Estimated by a model fitted to DFT

estimated r2SCAN+rVV10 predicts that Ti5Al2C3(0001) [R-3m] on a Cu3Sn(021) [Pmmn] substrate has a work of separation (WoS) of 3.49 J m⁻².

estimated r2SCAN+rVV10 predicts that Co2AlSi2(01-11) [P-3m1] on a TaAs(103) [I4_1md] substrate has a work of separation (WoS) of 1.86 J m⁻².

estimated r2SCAN+rVV10 predicts that In(101) in contact with olivine-structured BeAl2O4(101) (remark: this method failed a lab check: a work of adhesion's change between two substrates) has an interfacial cleavage energy of 0.71 J m⁻².

estimated r2SCAN+rVV10 predicts that BaSnO3(110) [Pm-3m] on a Ca3WO6(001) [P2_1/c] substrate has a work of separation (WoS) of 1.44 J m⁻².

estimated r2SCAN+rVV10 gives HfMo2(100) [Fd-3m] on a HoHg(110) [Pm-3m] substrate a work of separation (WoS) of 3.17 J m⁻².

estimated r2SCAN+rVV10 predicts that Pm-3m RuAl(100) on Fm-3m Ir(110) has a work of separation (WoS) of 5.31 J m⁻².

estimated r2SCAN+rVV10 predicts that YZn(100) [Pm-3m] on a ScNi2(100) [Fd-3m] substrate has a work of separation (WoS) of 3.84 J m⁻².

estimated r2SCAN+rVV10 gives SrTl(110) [Pm-3m] on a CuGaS2(101) [I-42d] substrate (remark: this method failed a lab check: work of separation) a work of separation (WoS) of 1.46 J m⁻².